# ML estimates for real and hypothetical materials (not simulated directly)

[ML-HSE06] AuGaGeS4 (No. 82), (001)-oriented surface, from the bulk band edges: EA = 4.20 eV
[ML-r²SCAN+rVV10] In(001)/YGa2(0001) interface: smallest cross-interface atomic separation = 3.08 Å
[ML-r²SCAN+rVV10] TiSi2(001) [Cmcm]/SrBi2Ta2O9(100) interface: interface dipole Δ = -0.98 eV
[ML-GW (G0W0@r²SCAN)] Sn2In2O7 (tin indium oxide) (No. 227): predicted Eg^dir = 2.88 eV